Neural-network predictions for real and hypothetical materials:

crystal & symmetry & system & method & deepest defect level measured from the nearest band edge [eV] \\
\hline
yttrium niobate (YNbO$_4$) & P2/c, monoclinic & manganese-on-yttrium substitution & ML-r²SCAN, against HSE06's band edges & 2.21 \\
ordered Sr0.25Ca0.75O & Pm-3m, no. 221 & point defect Fe_i & ML-r²SCAN, against HSE06's band edges & 2.07 \\
Au2(SeO3)2(SeO4) & Cmc21 & Sb on Se's site & ML-r²SCAN+rVV10, against HSE06's band edges & 0.98 \\
alpha-dibismuth trimolybdenum dodecaoxide & - & vanadium replacing molybdenum & ML-r²SCAN, against HSE06's band edges & 0.94 \\
ordered Hf0.25Zr0.75O2 & P1, no. 1 & point defect H_i & ML-r²SCAN, against HSE06's band edges & 1.54 \\
In4Sn3O12 & P-1 & Ga on Sn's site & ML-r²SCAN, against HSE06's band edges & 1.29 \\
GaTeI & P2_1/c, no. 14 & point defect Sb_Te & ML-r²SCAN+rVV10, against HSE06's band edges & 0.93 \\
Ga4Ca3O9 & Cmm2, no. 35 & point defect H_i & ML-r²SCAN, against HSE06's band edges & 0.68 \\
B2AsP & Cmmm, no. 65 & point defect H_i & ML-r²SCAN, against HSE06's band edges & 0.62 \\
Nb3Sb2Te5 & I-43m, no. 217 & point defect Cu_i & ML-r²SCAN+rVV10, against HSE06's band edges & 0.218 \\
SnMgCu2Te4 & I-4, no. 82 & point defect H_i & ML-r²SCAN, against HSE06's band edges & 0.269 \\
Ti2Ca3O7 & Cmc2_1, no. 36 & point defect Na_Ca & ML-r²SCAN, against HSE06's band edges & 0.99 \\
RbSi2P3 & C2/c, no. 15 & point defect Zr_Si & ML-r²SCAN, against HSE06's band edges & 0.430 \\
orthorhombic antiperovskite Ca3SiO & Pnma, no. 62 & point defect Ba_Ca & ML-r²SCAN, against HSE06's band edges & 0.127 \\
BeCdGe2P4 & I-4 & interstitial Be & ML-r²SCAN, against HSE06's band edges & 0.53 \\
Cs$_3$La$_3$CeS$_8$ & R$\bar{3}$m & substitutional Fe impurity at the Ce site & ML-r²SCAN+rVV10, against HSE06's band edges & 1.07 \\